Approximate values from a learned model for possibly hypothetical materials.

Task: estimate the ML-r2SCAN shifted to the HSE06 gap result for Cd2PdF6 [P321, trigonal].
Answer: onset of direct absorption at 1 per μm 4.08 eV